Predictions of a model fitted to DFT for known or invented materials (not calculations):

[ML-DFT-r2SCAN] Ca2Mg3Cu2 (C2/m, no. 12): energy of formation = -0.09 eV per atom
[ML-DFT-r2SCAN] a-ZrO2 with a crystalline V3Zr overlayer (remark: a learned potential made the glass): unrelaxed work of separation = 4.31 J/m²
[ML-HSE06 with spin–orbit coupling] interface of InxGa1−xAs (x = 0.5625) with AlxGa1−xSb (x = 0.75) on a (001) InP substrate (remark: this method failed a lab check): hole barrier from the first layer into the second = -0.54 eV
[ML-DFT-r2SCAN] Cs2KRb3Pd3Se6 (P4mm, no. 99): static permittivity = 9.0